Machine-learning estimates, not calculations

P63/mmc Ho(0001) on P6/mmm SrAg5(11-21) by ML-estimated r2SCAN+rVV10 -> interface separation energy 2.35 J/m^2
Fm-3m CoSi2 (110)/R-3 CaPtF6 (01-12) stack by ML-estimated r2SCAN+rVV10 (remark: this method failed a lab check: work of separation) -> interface separation energy 1.46 J/m^2
Pbcn W2C (010)/I4/mmm HfH2 (112) stack by ML-estimated r2SCAN+rVV10 -> interface separation energy 3.55 J/m^2
P63/mcm Nb5N6(10-10) on I4/mmm TiGa3(112) by ML-estimated r2SCAN+rVV10 -> interface separation energy 3.13 J/m^2
P6/mmm ZrB2 (0001)/Fm-3m Li2Se (111) stack by ML-estimated r2SCAN+rVV10 (remark: this method failed a lab check: work of separation) -> interface separation energy 0.86 J/m^2
C2/m Hf2Te(100) on Pm-3m NdZn(110) by ML-estimated r2SCAN+rVV10 -> interface separation energy 1.91 J/m^2
P63/mmc Ti2AlC (0001)/I41/amd TaBO4 (110) stack by ML-estimated r2SCAN+rVV10 (remark: this method failed a lab check: work of separation) -> interface separation energy 3.58 J/m^2
P21/m Ir4Si5 (001)/C2/m CoGe (001) stack by ML-estimated r2SCAN+rVV10 -> interface separation energy 3.89 J/m^2
P6/mmm TaB2 (0001)/Pm-3m TaIr3 (111) stack by ML-estimated r2SCAN+rVV10 -> interface separation energy 5.99 J/m^2
Immm V3B4 (110)/I4/mmm Th2N2Te (101) stack by ML-estimated r2SCAN+rVV10 (remark: this method failed a lab check: work of separation) -> interface separation energy 2.52 J/m^2
Pnma SrNbO3(100) on Pnma YScO3(001) by ML-estimated r2SCAN+rVV10 (remark: this method failed a lab check: work of separation) -> interface separation energy 3.05 J/m^2
P63/mmc Be (10-11)/Cmcm KCuO2 (010) stack by ML-estimated r2SCAN+rVV10 (remark: this method failed a lab check: work of separation) -> interface separation energy 0.33 J/m^2
Cmcm NiB (111)/Im-3m Fe (100) stack by ML-estimated r2SCAN+rVV10 -> interface separation energy 4.78 J/m^2
Fd-3m YPt2 (110)/Im-3m Ra (110) stack by ML-estimated r2SCAN+rVV10 -> interface separation energy 2.2 J/m^2
R-3m RbLuS2 (0001)/Pnma PbBr2 (001) stack by ML-estimated r2SCAN+rVV10 -> interface separation energy 0.21 J/m^2
Pnma LaGaO3(110) on Fdd2 PdF4(010) by ML-estimated r2SCAN+rVV10 -> interface separation energy 2.31 J/m^2
I-42d MgSiAs2(001) on Fd-3m Co3O4(100) by ML-estimated r2SCAN+rVV10 -> interface separation energy 3.72 J/m^2
Fm-3m NaF(100) on I-42d ZnSnSb2(100) by ML-estimated r2SCAN+rVV10 -> interface separation energy 0.19 J/m^2
K (110)/Ta2C (0001) stack by ML-estimated r2SCAN+rVV10 (remark: this method has passed no lab check, and failed one on pairs that react) -> work of interfacial separation per unit area 1.01 J/m^2
Pnma NiSi (001)/Pm-3n Mo3Ge (100) stack by ML-estimated r2SCAN+rVV10 -> interface separation energy 4.46 J/m^2
Pm-3m PdCu3 (110)/P-3m1 HfS2 (0001) stack by ML-estimated r2SCAN+rVV10 (remark: this method failed a lab check: work of separation) -> interface separation energy 1.23 J/m^2
R-3m ScAlCO (10-11)/C2/c MgGeO3 (110) stack by ML-estimated r2SCAN+rVV10 -> interface separation energy 1.37 J/m^2
C2/m TaAs2 (10-1)/Pm-3m ScRh3 (100) stack by ML-estimated r2SCAN+rVV10 -> interface separation energy 3.52 J/m^2
I41/amd Mo2N (100)/Pnma Ni3B (010) stack by ML-estimated r2SCAN+rVV10 -> interface separation energy 4.18 J/m^2